Cd2BeO3 in P6_3/mcm by ML-r2SCAN → modulus of rigidity (G) 42.1 GPa